According to ML-r2SCAN, OsTe₁₅O₄₈ (R3̄, #148) has a predicted band gap of 0.56 eV.

According to ML-r2SCAN, CaBe₄Nb₃ZnN₉ (C2/c, #15) has a predicted band gap of 2.18 eV.

According to ML-r2SCAN, SrCu₃Si (P4/nmm, #129) has a predicted band gap of 0.00 eV.

At the ML-r2SCANh level, C15H16N4O (P-1) shows a predicted band gap of 3.66 eV.

At the ML-r2SCAN+rVV10 level, Sc₃In₃TiSe₈ (R3̄m, #166) shows a predicted band gap of 0.00 eV.

According to ML-r2SCAN, Th₄Nb₂Fe₇ (R3̄m, #166) has a predicted band gap of 0.00 eV.

At the ML-r2SCAN+U+rVV10 level, V₂O₅ (Pmmn, #59) shows a predicted band gap of 2.15 eV.

At the ML-r2SCAN+rVV10 level, CuAl₂SbO₆ (Pnnm, #58) shows a predicted band gap of 0.81 eV.

According to ML-r2SCAN, Ba₂AcNbO₆ (R3, #146) has a predicted band gap of 3.93 eV.

At the ML-r2SCAN level, Hf₁₄In₂Se₂₁S₃ (P2₁/m, #11) shows a predicted band gap of 0.00 eV.

According to ML-r2SCAN, Fe₄Ir₃Al (Immm, #71) has a predicted band gap of 0.00 eV.

At the ML-r2SCAN level, Sc₉In₂FeO₁₈ (Pm, #6) shows a predicted band gap of 2.19 eV.

At the ML-r2SCAN level, BaMgGe (Pm, #6) shows a predicted band gap of 0.06 eV.

According to ML-r2SCAN+U, EuCo₂RuO₅ (R3̄m, #166) has a predicted band gap of 0.00 eV.

According to ML-r2SCAN, K2Nb4Si21N14O32 (Cm) has a predicted band gap of 2.20 eV.

According to ML-r2SCAN, Y₄InSi (P1̄, #2) has a predicted band gap of 0.00 eV.